1. tetragonal FrAuIBrCl in I4/mmm, #139: ML-r²SCAN+rVV10 ΔE_f -1.0 eV per atom
2. Sb(0001) on Si-ended La2SiO5(010) (X1 oxyorthosilicate structure): ML-r²SCAN+rVV10 (remark: this method failed a lab check) work of separation 0.3 J/m²
3. trigonal CaMn2Sb2 in P-3m1, #164, calculated at 300 K: ML-r²SCAN+rVV10 isotope-pure lattice thermal conductivity (LTC) 6 W m-1 K-1
4. orthorhombic Ca8CrWN8 in Pnma, #62, Ca self-interstitial (Ca_i), growth conditions most conducive to defect formation: ML-r²SCAN with HSE06 band edges (remark: further charges may be stable) formation energy (E_F = E_g/2) 2.8 eV
5. orthorhombic Li2S3O6 in Pnma, #62: ML-r2SCAN meta-GGA (remark: without LO-TO splitting) highest Γ-point phonon frequency 1194 1/cm
6. orthorhombic LiAlSiO4·H2O in Pna2_1, #33, calculated at 300 K: ML-r2SCAN meta-GGA isotope-pure lattice thermal conductivity (LTC) 5 W m-1 K-1
7. rhombohedral Mg13MnTe7Se7 in R3, #146: ML-HSEsol estimated bandgap 3.1 eV
8. monoclinic HfTa2C3 in C2/m, #12, single Ta ↔ Hf site swap, charge: 0: ML-r2SCAN meta-GGA ΔE for site exchange of a nearby atom pair 0.0 eV
9. triclinic CsFeSi2O6 in P1, #1: ML-r²SCAN+U CBM effective mass 48 m_e
10. SrTeSe2 in Pm, Cl on Se's site: ML-DD-RSH-CAM (remark: further charges may be stable) (+1/0) thermodynamic transition level above the valence band edge 1.0 eV
11. monoclinic Ac6PtTe5 in C2/m, #12: ML-DFT (PBEsol) estimated bandgap 0.0 eV
12. CrAu on top of a-HfSiO4: ML-r2SCAN meta-GGA (remark: a learned potential made the glass) rigid work of separation 0.7 J/m²
13. amorphous Ge27Te43Se30: ML-r²SCAN+rVV10 (remark: a learned potential made the glass) energy of formation 0.0 eV per atom
14. a-ScPrO3/GaN: ML-r²SCAN with hybrid band edges (remark: a learned potential made the glass; this method failed a lab check; 4f levels left out) conduction-band offset ΔE_c (insulator relative to the semiconductor) 1.6 eV
15. ScCo on Ge(110): ML-r²SCAN with HSE06 band edges (remark: this method failed a lab check) n-type Schottky barrier height 0.4 eV
16. VC(110) covered by CoAl(110): ML-r²SCAN+rVV10 (remark: this method failed a lab check) work of separation 4.3 J/m²
17. triclinic Mg2Ti2KrF14 in P-1, #2: ML-HSE06 hybrid DFT estimated bandgap 5.2 eV
18. CoAl2BO6 in P4: ML-r²SCAN+U CBM effective mass 6 m_e
19. Pt2Si(101)/cubic GeTe(100): ML-r²SCAN+rVV10 (remark: this method failed a lab check) work of separation 1.4 J/m²
20. Ga0.25In0.75As/In0.625Ga0.375As0.5Sb0.5 heterostructure (substrate: InP(001)): ML-HSE06+SOC (remark: this method failed a lab check) hole barrier from the first layer into the second layer -0.5 eV
21. NbIr(101)/GeS(100) interface: ML-r²SCAN+rVV10 with HSE06 band edges (remark: this method failed a lab check) n-type Schottky barrier height 0.7 eV
22. tetragonal BeHgSi2P4 in I-4, #82: ML-r2SCAN meta-GGA static relative permittivity 13
23. orthorhombic Ba5Al4Te4Se7(010) slab in Imm2, #44: ML-r²SCAN+rVV10 IP 5.3 eV
24. Bi12AsB20 in I23: ML-r2SCAN meta-GGA estimated bandgap 0.0 eV